Estimated by a model fitted to DFT

{"compound": "HfO2", "space_group": "Pca21", "system": "As_Hf-K_i pair", "method": "surrogate HSE06", "binding energy (attraction positive) for As_Hf(+1) + K_i(+1) → As_Hf–K_i(+2) [eV]": 0.41}